Estimated by a model fitted to DFT

1. 3C-silicon carbide, diffusion of the I_C-V_C complex, q=+1: ML-predicted HSE06 migration barrier 5.88 eV